Estimates, from a fitted model

Columns: ML-estimated fundamental gap [electron-volts]; ML-estimated highest optical phonon frequency [wavenumbers]; ML-estimated characteristic Debye temperature [kelvins]; ML-estimated optical dielectric constant; ML-estimated bulk modulus [GPa]
orthorhombic SrAl4HgO8 (No. 44) 4.17, 938, 419, 2.9, 104
Cd0.9Sr0.1Bi2Te4 0.33, 138, 158, 24, 35.8
TePBr 1.84, 388, 158, 9, 19.2
BaAg2SiTe4 1.30, 339, 149, 8, 32.2
DyCo2IO8 1.69, 788, 431, 4.9, 141
Ca2V2CuO8 2.21, 931, 422, 3.8, 82
Li2SrGeSe0.04S3.96 3.65, 466, 324, 4.6, 43.6
PtBrF 1.74, 441, 152, 5.3, 33.7
Rb2SiHgS4 2.95, 575, 167, 4.2, 22.6
Ba1.66Sr0.34ZnWO6 3.66, 826, 350, 4.3, 133
Na2CuAsS3 2.05, 403, 252, 5.0, 27.4
Cd0.9Zn0.1CN2 3.61, 2096, 314, 4.0, 82
Tl2TeS6 1.78, 404, 155, 7.2, 20.0
V0.75Ni0.25P2O7 2.54, 1306, 481, 3.0, 39.5
Cu6PS5F0.1Cl0.9 2.22, 528, 282, 6.7, 73
Cr2S0.06O2.94 3.07, 686, 702, 5.9, 229